Output of a DFT surrogate for real and hypothetical materials.

Within ML-r2SCAN+U, Zn2TeO4 (space group C2/m, monoclinic) is found to have a rigidity modulus of 30.1 GPa.